Compound; Symmetry; System; Theory; Remark; Result
Zr2Nb4Re3Ir3Pt6; P4/mmm; (102) surface; ML-r²SCAN; -; work function 4.50 eV
Cl4 Lu2 O1; P4₂/n, #86; -; ML-r²SCAN+U; without LO-TO splitting; top optical phonon 540 cm-1
Al1 As4 Be2 Cu1 S4 Se10; P-1, #2; -; ML-r²SCAN; without LO-TO splitting; top optical phonon 597 cm-1
Sc₄C₃ (scandium carbide); I-43d, #220; substitutional zirconium impurity at the scandium site (Zr(Sc)), at the allowed chemical potentials that minimize its formation energy; ML-r²SCAN with HSE06 band edges; further charges may be stable; formation energy with Fermi level in mid gap 0.90 eV
CuZn(110) in contact with molybdite-type MoO₃(100); -; -; ML-r²SCAN+rVV10; this method failed a lab check; work of separation 0.82 J/m²
interface between a-Al₀.₅Sr₀.₅O₀.₉₁N₀.₂₃ and InGaAs₂; -; -; ML-r²SCAN with hybrid band edges; "a learned potential made the glass; this method failed a lab check"; electron barrier 2.22 eV
a-Si₀.₉₃Al₀.₀₇O₁.₂N₀.₅₁; -; -; an ML model of a learned potential; -; density 2.55 g/cm³
La12Zr6CrIn5Au9; P-62m; -; ML-GGA-PBEsol; -; phonon-limited resistivity at 300 K 185 μΩ cm
Al0.625Ga0.375As/In0.4375Al0.5625As0.5P0.5 on GaAs(001); -; -; ML-HSE06+SOC; this method failed a lab check; hole barrier from the first layer into the second 0.12 eV
Os-Fe compound OsFe₄; C2/m, #12; -; ML-r²SCAN; -; energy of formation 0.04 eV/atom
Mo2B on GaSb(001); -; -; ML-r²SCAN with HSE06 band edges; this method failed a lab check; electron barrier 0.41 eV
1L MoSSe (S side down) supported on PdTe₂; -; -; ML-r²SCAN+rVV10 with HSE06 band edges; this method failed a lab check; electron barrier 0.49 eV
Ca27 Se20 Te6; Immm, #71; -; ML-r²SCANh; -; estimated band gap 1.22 eV
Al(111) in contact with α-MoB-type WB(112); -; -; ML-r²SCAN+rVV10; this method failed a lab check; work of separation 2.88 J/m²
amorphous Zn38Si30N19Mg13 oxide; -; -; ML-r²SCAN+rVV10; a learned potential made the glass; density 3.80 g/cm³
Bi1 Br1 F6; P2₁, #4; -; ML-r²SCAN+rVV10; -; hole mass 5.1 m_e
Bi2 S3 Sb1; P-3m1, #164; -; ML-HSE06+SOC; -; hole mass 0.33 m_e
SrCa₃Se₄ (strontium calcium selenide); R-3m, #166; -; ML-r²SCAN+rVV10; -; hole mass 0.76 m_e
LaPd2Ru; R-3m; -; ML-r²SCAN; -; plasma frequency 2.92 eV
Cs₂RbNaCl₄ (cesium rubidium sodium chloride); P4mm, #99; -; ML-r²SCAN; -; electronic permittivity by r2SCAN 2.35
MgNb on amorphous HfO2; -; -; ML-r²SCAN; a learned potential made the glass; unrelaxed work of separation 1.93 J/m²
AlTi₉N₁₂ (aluminum titanium nitride); F-43m, #216; -; ML-r²SCAN; -; phonon-limited resistivity at 300 K 54 μΩ cm
Zr2RuAg3; Pmm2; -; ML-r²SCAN; -; shear modulus 39.1 GPa
amorphous Si69K26Ge5 oxide; -; -; ML-r²SCAN+rVV10; a learned potential made the glass; Young's modulus 43.3 GPa